Rough figures, taken from calculations and perturbed at random

approximate hybrid DFT (HSE06) gives the $\mathrm{Si_{C}}$–$\mathrm{Si_{C}}$ center in 4H-silicon carbide a binding energy (positive if they attract) (Fermi level at the conduction band's bottom) of -0.02 eV.

approximate hybrid DFT (HSE06) gives the $\mathrm{N_{O}}$–$\mathrm{Y_{Hf}}$ center in baddeleyite-type hafnium dioxide a binding energy (positive if they attract) (N_O(-1) + Y_Hf(-1) → N_O–Y_Hf(-2)) of -0.38 eV.